According to ML-r2SCAN, an O interstitial (O_i) in orthorhombic Zn2Sc3YGe2O12 (Pna21) (remark: further charges may be stable) has a (0/+) defect level above the top of the valence band of 0.93 eV.
According to ML-HSE06, a Mn interstitial (Mn_i) in tetragonal Mn2RaP2 (I4/mmm) (remark: further charges may be stable) has a (0/+) defect level above the top of the valence band of 1.06 eV.
At the ML-r²SCAN+rVV10 with HSE06 band edges level, Ti on Y's site in SrY2S4 (Cmcm) (remark: further charges may be stable) shows a (0/+) defect level above the top of the valence band of 1.44 eV.
According to ML-HSE06, an I-for-Se substitution (ISe) in monoclinic Ba2B4Se13 (P21/c) (remark: further charges may be stable) has a (0/+) defect level above the top of the valence band of 0.87 eV.
According to ML-r²SCAN with HSE06 band edges, a Cl-for-O substitution (ClO) in tetragonal MoMgSr2O6 (I4/m) (remark: further charges may be stable) has a (0/+) defect level above the top of the valence band of 2.98 eV.
According to ML-DD-RSH-CAM, P on Al's site in Ga3AlP4 (P-43m) (remark: further charges may be stable) has a (0/+) defect level above the top of the valence band of 1.56 eV.
At the ML-r²SCAN+rVV10 with HSE06 band edges level, a S-for-P substitution (SP) in monoclinic Sn2Ba3P4 (P21/c) (remark: further charges may be stable) shows a (0/+) defect level above the top of the valence band of 1.30 eV.
According to ML-r²SCAN+rVV10 with HSE06 band edges, a Cl-for-O substitution (ClO) in schiavinatoite (NbBO4) (remark: further charges may be stable) has a (0/+) defect level above the top of the valence band of 3.69 eV.
At the ML-DD-RSH-CAM level, interstitial H in TiSnO3 (P21/m) (remark: further charges may be stable) shows a (0/+) defect level above the top of the valence band of 2.27 eV.
At the ML-r²SCAN with HSE06 band edges level, a Ni-for-Sc substitution (NiSc) in monoclinic Sc2Si2O7 (C2/m) (remark: further charges may be stable) shows a (0/+) defect level above the top of the valence band of 0.84 eV.
At the ML-HSE06 level, a Sb-for-Ge substitution (SbGe) in rhombohedral SnGeTe2 (R3m) (remark: further charges may be stable) shows a (0/+) defect level above the top of the valence band of 0.19 eV.
At the ML-r²SCAN+rVV10 with HSE06 band edges level, a Cl-for-S substitution (ClS) in monoclinic InAgTeS (Cc) (remark: further charges may be stable) shows a (0/+) defect level above the top of the valence band of 1.15 eV.
According to ML-r²SCAN with HSE06 band edges, a Co-for-La substitution (CoLa) in monoclinic AlScLa2O6 (P21/c) (remark: further charges may be stable) has a (0/+) defect level above the top of the valence band of 1.10 eV.
According to ML-HSE06, the H interstitial (H_i) in orthorhombic Cd2HgTe3 (Cmc21) (remark: further charges may be stable) has a (0/+) defect level above the top of the valence band of 1.05 eV.
According to ML-HSE06, a Pd-for-Sc substitution (PdSc) in orthorhombic AuScO3 (Pnma) (remark: further charges may be stable) has a (0/+) defect level above the top of the valence band of 0.93 eV.
According to ML-HSE06, interstitial H in In3AlN4 (Cm) (remark: further charges may be stable) has a (0/+) defect level above the top of the valence band of 1.39 eV.
At the ML-r²SCAN with HSE06 band edges level, Al on Zn's site in ZnSnP2 (I-42d) (remark: further charges may be stable) shows a (0/+) defect level above the top of the valence band of 1.63 eV.
According to ML-r²SCAN with HSE06 band edges, a B vacancy defect (VB) in monoclinic MgB2F8 (C2/m) (remark: further charges may be stable) has a (0/+) defect level above the top of the valence band of 2.54 eV.
According to ML-r²SCAN with HSE06 band edges, a Mn-for-Sc substitution (MnSc) in monoclinic Sc2O3 (C2/m) (remark: further charges may be stable) has a (0/+) defect level above the top of the valence band of 2.43 eV.
According to ML-HSE06, a Fe-for-Se substitution (FeSe) in monoclinic Bi3SbSe4S4 (Cm) (remark: further charges may be stable) has a (0/+) defect level above the top of the valence band of 0.65 eV.
At the ML-r²SCAN with HSE06 band edges level, Co on Np's site in Cs2NpO4 (I4/mmm) (remark: further charges may be stable) shows a (0/+) defect level above the top of the valence band of 0.91 eV.
According to ML-HSE06, Sn on In's site in Ag2InAlO4 (P-3m1) (remark: further charges may be stable) has a (0/+) defect level above the top of the valence band of 1.99 eV.
At the ML-HSE06 level, an I-for-Se substitution (ISe) in hexagonal Zr2N2Se (P63/mmc) (remark: further charges may be stable) shows a (0/+) defect level above the top of the valence band of 1.20 eV.
According to ML-r²SCAN with HSE06 band edges, an Ag-for-Sb substitution (AgSb) in half-Heusler PtDySb (remark: further charges may be stable; 4f levels left out) has a (0/+) defect level above the top of the valence band of 0.01 eV.